formula, space group, system, functional, remark, result
WO₇N₂, "P1, #1", -, ML-r²SCAN+rVV10, -, electron effective mass 4 mₑ
Ca3Ir on amorphous SiO2, -, -, ML-DFT (r2SCAN), a learned potential made the glass, unrelaxed work of separation 2.4 J m⁻²
4H-SiC(0001) covered by Hf, -, -, ML-DFT (r2SCAN), -, energy per unit interface area -0.3 J m⁻²
a-Ge₁₇Si₁₈As₈Te₅₇ (at.%), -, -, ML-r²SCAN+D3, a learned potential made the glass, predicted bandgap without tail states 1.1 eV
CaGd2NiO5, Immm, -, ML-DFT (r2SCAN), -, predicted energy band gap 1.8 eV
GaIn₃K₄P₄, "Pm, #6", (001) face, ML-DFT (r2SCAN), -, surface energy 0.3 J m⁻²
AlN(0001̄) covered by MgAg, -, -, ML-DFT (r2SCAN), -, energy per unit interface area 1.7 J m⁻²
Rb2Na2GeO4, P-1, "(001) surface, from the bulk band edges", ML-DFT (r2SCAN), -, ionization energy 3.2 eV
Fm-3m TiC(100) on Pnma Lu2TiO5(001), -, -, ML-r²SCAN+rVV10, this method failed a lab check, W_sep 1.4 J m⁻²
SnNb₃C, "Cmcm, #63", "V_C⁰ center, carbon-rich environment", ML-DFT (r2SCAN), -, formation energy 2.0 eV
a-(HfO₂)₀.₅₆(TiO₂)₀.₂₉₇(Ta₂O₅)₀.₁₄₃, -, -, ML-DFT (r2SCAN), a learned potential made the glass, low-frequency dielectric constant 21
Bi₂Rh₂TiHf, "Pm, #6", -, ML-DFT (r2SCAN), -, hole effective mass 0.7 mₑ
Re₂Mo₄SrSe₈, "P1̄, #2", (11̄0) face, ML-DFT (r2SCAN), -, ionization energy 4.7 eV
LuTbO₃ deposited on 4H-SiC, -, -, ML-r²SCAN with hybrid band edges, a learned potential made the glass; this method failed a lab check; 4f levels left out, electron injection barrier -0.1 eV
Ni₃DySe₂, "Cm, #8", -, ML-DFT (r2SCAN), -, incompressibility 101 GPa
C₁₅H₁₄ClN₃O₅, "P1̄, #2", -, ML-r²SCAN+rVV10, -, incompressibility 15 GPa
MoTa₂Hf, "Immm, #71", (100) face, ML-RPBE, -, RPBE Ead(OH) -1.8 eV
Sc₁₁Sb₃O₂₄, "P1, #1", -, ML-DFT (r2SCAN), -, static dielectric constant κ 18
single-layer h-BN/Hf(0001), -, -, ML-r²SCAN+rVV10, -, unrelaxed work of separation W_sep 1.5 J m⁻²
RuSi, "P2₁3, #198", B_Si center, ML-r²SCAN with HSE06 band edges, further charges may be stable, E(0/1-) - E_VBM 0.0 eV
"KNbₓSb₁₋ₓO₃ (x = 0.25)/LaScO₃ heterojunction, (001) orientation, at the in-plane lattice constant of YInO₃", -, -, an ML model of a dielectric-dependent hybrid + SOC, this method failed a lab check, conduction band offset (LaScO₃ relative to KNb₀.₂₅Sb₀.₇₅O₃) 3.7 eV
amorphous Ta51Ge49 oxide, -, -, ML-DFT (r2SCAN), a learned potential made the glass, low-frequency dielectric constant 11
Pt₂In₄TmNd, "Cm, #8", -, ML-DFT (r2SCAN), 4f levels left out, predicted energy band gap 0.0 eV
Ga3Sn5Se8S, P63mc, -, ML-r²SCAN+rVV10, -, incompressibility 30 GPa